{"compound": "V3Nd3Cs2Cl9O44", "space_group": "Pc", "method": "ML-r2SCAN meta-GGA", "remark": "without LO-TO splitting", "ω_max(Γ) [cm⁻¹]": 1250}